Estimated by a model fitted to DFT

{"formula": "film of tetragonal Mo3B2 (100) on orthorhombic Mo2C (111)", "xc": "ML-predicted r²SCAN+rVV10", "work of separation [J/m²]": 5.2}
{"formula": "film of cubic Ge (110) on cubic Na3OCl (110)", "xc": "ML-predicted r²SCAN+rVV10", "work of separation [J/m²]": 1}
{"formula": "I4/mmm Bi2O2Se(103) on F-43m BeSe(110)", "xc": "ML-predicted r²SCAN+rVV10", "work of separation [J/m²]": 0.6}
{"formula": "film of cubic YH2 (111) on 4H SiC (0001)B", "xc": "ML-predicted r²SCAN+rVV10", "remark": "this method failed a lab check: work of separation", "work of separation [J/m²]": 3}
{"formula": "film of cubic Cu (111) on cubic SnTe (110)", "xc": "ML-predicted r²SCAN+rVV10", "remark": "this method failed a lab check: work of separation", "work of separation [J/m²]": 1.4}
{"formula": "film of tetragonal WB (001) on cubic LiZn (111)", "xc": "ML-predicted r²SCAN+rVV10", "work of separation [J/m²]": 2.1}
{"formula": "R-3 CaMgC2O6(10-11) on Pbcm PbO(100)", "xc": "ML-predicted r²SCAN+rVV10", "work of separation [J/m²]": 0.4}
{"formula": "film of tetragonal CaWO4 (001) on tetragonal Zr3GeO8 (001)", "xc": "ML-predicted r²SCAN+rVV10", "work of separation [J/m²]": 2.2}
{"formula": "film of hexagonal Sr (0001) on cubic PdCu3 (110)", "xc": "ML-predicted r²SCAN+rVV10", "work of separation [J/m²]": 2.7}
{"formula": "film of hexagonal Zn (0001) on hexagonal NbN (10-11)", "xc": "ML-predicted r²SCAN+rVV10", "work of separation [J/m²]": 2.6}
{"formula": "Pd (111)–fluorite-structured CdF2 (111) interface", "xc": "ML-predicted r²SCAN+rVV10", "remark": "this method failed a lab check: a work of adhesion's change between two substrates", "work of separation [J/m²]": 0.9}
{"formula": "film of hexagonal Tc (10-11) on tetragonal CaHI (001)", "xc": "ML-predicted r²SCAN+rVV10", "remark": "this method failed a lab check: work of separation", "work of separation [J/m²]": 0.6}